formula & space group & case & functional & remark & IP [eV] \\
\hline
(001)-oriented DyHF2 surface & P2_1/m, monoclinic & - & ML-r2SCAN+rVV10 & 4f levels left out & 6.59 \\
(110)-oriented CrZr7(P2O7)8 surface & P-1, triclinic & - & ML-r²SCAN & - & 7.04 \\
(010)-oriented La3Te2Br5 surface & Pnma, orthorhombic & - & ML-r2SCAN+rVV10 & - & 5.83 \\
(110)-oriented Rb2Th3Te7 surface & I-4, tetragonal & - & ML-r2SCAN+rVV10 & - & 4.61 \\
(111)-oriented Ba4OI6 surface & P1, triclinic & - & ML-r²SCAN & - & 5.85 \\
(010)-oriented SrGdMgTaO6 surface & Pc, monoclinic & - & ML-r²SCAN & - & 6.01 \\
(20-1)-oriented Rb2GeS3 surface & C2/m, monoclinic & - & ML-r²SCAN & - & 4.72 \\
(010)-oriented Cd5Ga2As2Se5 surface & Imm2, orthorhombic & - & ML-r2SCAN+rVV10 & - & 5.56 \\
(110)-oriented Sr2NbN3 surface & Cmc2_1, orthorhombic & - & ML-r²SCAN & - & 2.72 \\
Mg(InF4)F & P-1 & (100) surface & ML-r2SCAN+U+rVV10 & - & 9.62 \\
(010)-oriented Tl3AlSiSe5 surface & Cc, monoclinic & - & ML-r²SCAN & - & 5.24 \\
(100)-oriented Rb2GeTeSe2 surface & Imm2, orthorhombic & - & ML-r2SCAN+rVV10 & - & 4.74 \\
(0001)-oriented AcGdI2Cl4 surface & R32, rhombohedral & - & ML-r²SCAN & - & 7.45 \\
(11-20)-oriented SrHf(BO3)2 surface & R-3c, rhombohedral & - & ML-r²SCAN & - & 6.65 \\
PdO2 & P63mc & (11-20) surface & ML-r²SCAN & - & 6.83 \\
(01-12)-oriented GaRhO3 surface & R-3, rhombohedral & - & ML-r2SCAN+U & - & 5.42 \\
(110)-oriented BaGeN2 surface & Pna2_1, orthorhombic & - & ML-r²SCAN & - & 2.37 \\
Mg7CdGa4Ag4Se16 & C2 & (10-1) surface & ML-r²SCAN & - & 5.94 \\
(0001)-oriented MnPbO3 surface & R-3, rhombohedral & - & ML-r2SCAN+U & - & 4.51 \\
SrMgTi2As4O16 & P212121 & (001) surface & ML-r²SCAN & - & 7.58 \\
Cs5Li2Cr2IBr2 & P-1 & (1-11) surface & ML-r2SCAN+rVV10 & - & 2.10 \\
(001)-oriented LiCdVO4 surface & Cmcm, orthorhombic & - & ML-r2SCAN+U+rVV10 & - & 6.85 \\
BaMgOTe & P63mc & (10-10) surface & ML-r2SCAN+rVV10 & - & 4.59 \\
(10-14)-oriented MnNiSe2 surface & R-3m, rhombohedral & - & ML-r2SCAN+U & - & 4.87 \\
(01-1)-oriented CoV3(PO4)6 surface & P1, triclinic & - & ML-r²SCAN & - & 8.29 \\
(11-20)-oriented SrCN2 surface & R3c, rhombohedral & - & ML-r²SCAN & - & 4.20 \\
(111)-oriented Ba2PaN3 surface & Cmcm, orthorhombic & - & ML-r²SCAN & - & 2.13 \\
In2O2(TeO3) & P2_1/c, monoclinic & (10-1)-oriented surface & ML-r²SCAN & - & 6.38 \\
(110)-oriented CuSbS3 surface & P2_1/c, monoclinic & - & ML-r2SCAN+rVV10 & - & 5.16 \\
(201)-oriented ScBiAl2O6 surface & Pmc2_1, orthorhombic & - & ML-r²SCAN & - & 6.14 \\
(001)-oriented PtSe2 surface & Pbca, orthorhombic & - & ML-r2SCAN+rVV10 & - & 5.18 \\
(100)-oriented YNO4 surface & P2_1/c, monoclinic & - & ML-r2SCAN+rVV10 & - & 7.90 \\